{"formula": "Fm-3m Au(111) on R-3m B6O(01-12)", "xc": "ML-r2SCAN+rVV10 with HSE06 band edges", "remark": "this method failed a lab check", "electron barrier [eV]": 1.56}
{"formula": "V₃Si(100) on Te(10-10)", "xc": "ML-r2SCAN+rVV10 with HSE06 band edges", "remark": "this method failed a lab check", "electron barrier [eV]": 0.41}